Machine-learning estimates for possibly hypothetical materials (not simulated directly).

At the ML-r2SCAN with HSE06 band edges level, interstitial Gd (Gd_i) in monoclinic gadolinium oxide fluoride [P2_1/m, no. 11] (remark: further charges may be stable) shows a (+1/0) level relative to the valence band maximum of 5.1 eV.